Values estimated by a neural network for known or invented materials

Formula; Symmetry; Case; Method; Remark; Ionization potential [eV]
Li2TlSb; Fm-3m; (331) surface; ML-r2SCAN+rVV10; -; 3.71
PaRbSiS3O5; P2_1/m; (001) facet; ML-r²SCAN; -; 5.14
LAO; R-3; (0001) facet; ML-r²SCAN; -; 4.06
sodium bichromate; P-3; (10-11) facet; ML-r2SCAN+rVV10; -; 7.79
ReMoCs3O8; R3m; (0001) facet; ML-r²SCAN; -; 5.53
CdPrKTe3; Cmcm; (011) facet; ML-r2SCAN+rVV10; 4f levels left out; 5.17
K2SnUO6; Fm-3m; (100) surface; ML-r²SCAN; -; 4.54
K5Nd3V5O24; Pnma; (101) surface; ML-r²SCAN; 4f levels left out; 5.55
AlTiVO4; Imma; (301) surface; ML-r²SCAN; -; 3.41
RhF3; Pm-3m; (110) surface; ML-r²SCAN; -; 7.92
HfAu2MgO4; P2/c; (001) facet; ML-r²SCAN; -; 5.43
Ca3C3Se; P-6m2; (11-22) facet; ML-r²SCAN; -; 3.12
C9H20N4; Cmc2_1; (100) facet; ML-r2SCAN+rVV10; -; 4.51
CsSiTe3; Cc; (22-1) facet; ML-r2SCAN+rVV10; -; 4.53
GaMgAsSe; R3m; (11-20) facet; ML-r2SCAN+rVV10; -; 5.50
HfPtO4; Cmmm; (100) facet; ML-r²SCAN; -; 6.47